Values estimated by a neural network for real and hypothetical materials

ML-r2SCAN meta-GGA predicts that HfSi2 in contact with GaN(0001) has a specific interfacial energy of 0.32 J/m^2.

ML-r²SCAN+rVV10 with HSE06 band edges gives P(010) with a HfRu(110) overlayer (remark: this method failed a lab check) an electron injection barrier of 0.21 eV.

ML-r²SCAN+rVV10 gives BiAsSe4 in No. 142 a ΔH_f of -0.14 eV per atom.

ML-r²SCAN with hybrid band edges gives an amorphous La0.6Ca0.4O1.3 gate dielectric on GaSb (remark: a learned potential made the glass; this method failed a lab check) a CBO (La0.6Ca0.4O1.3 − GaSb) of 2.06 eV.

ML-r2SCAN meta-GGA predicts that HfTi2C2Sb in No. 160 has a bulk elastic modulus of 169 GPa.

ML-r2SCAN meta-GGA gives CoMn on amorphous Al2O3 with 2 O/nm² between them (remark: a learned potential made the glass; this method failed a lab check) an effective work function of 4.61 eV.

ML-r²SCAN+U predicts that the (001) surface of FeMnW4O10 in P42/nbc has a surface energy per unit area of 1.21 J/m^2.

ML-HSE06 hybrid DFT gives interstitial P in Ba3B2P4 in C2/c (remark: further charges may be stable) a trap level E_t − E_v (1+/0) of 0.52 eV.